Values estimated by a neural network for materials that may not exist:

With ML-r2SCAN, we obtain for Y4AgAlGa2 [R-3m] a permittivity at 633 nm (ε1) of 1.2.
With ML-r2SCAN, we obtain for MgZrMn3 intermetallic [Cmcm] a permittivity at 633 nm (ε1) of -3.9.
Calculations on SrLa6Sn4 [P-6m2] with ML-r2SCAN yield a permittivity at 633 nm (ε1) of 4.5.
With ML-r2SCAN, we obtain for the ruthenium palladium copper germanide RuPdCuGe [F-43m] a permittivity at 633 nm (ε1) of -0.4.
Calculations on Si3Ni2Zn [Fd-3m] with ML-r2SCAN yield a permittivity at 633 nm (ε1) of 5.6.
With ML-r2SCAN, we obtain for Pd3Au5 intermetallic [Pmm2] a permittivity at 633 nm (ε1) of -7.2.
Calculations on Ti2TaAu9 intermetallic [P4/mmm] with ML-r2SCAN yield a permittivity at 633 nm (ε1) of -2.1.
With ML-r2SCAN, we obtain for BaRuAg3 [Imma] a permittivity at 633 nm (ε1) of 0.0.
With ML-r2SCAN, we obtain for Sc4Mg5Al intermetallic [P4/m] a permittivity at 633 nm (ε1) of -6.2.
Calculations on Ca2TlIn intermetallic [Fm-3m] with ML-r2SCAN yield a permittivity at 633 nm (ε1) of -10.3.
Calculations on Pd4Pt3Ag2 intermetallic [C2/m] with ML-r2SCAN yield a permittivity at 633 nm (ε1) of -15.6.
Calculations on Ir2NiSn intermetallic [I-4m2] with ML-r2SCAN yield a permittivity at 633 nm (ε1) of -0.2.
Calculations on Zr2SnGa2 intermetallic [P4/mbm] with ML-r2SCAN yield a permittivity at 633 nm (ε1) of 4.4.
Calculations on Ta4Sn3Mo4As5P2 [P-62m] with ML-r2SCAN yield a permittivity at 633 nm (ε1) of 11.2.
With ML-r2SCAN, we obtain for BaCaZn4 intermetallic [Immm] a permittivity at 633 nm (ε1) of -12.3.
With ML-r2SCAN, we obtain for VNb14Mo intermetallic [P4/mmm] a permittivity at 633 nm (ε1) of -3.8.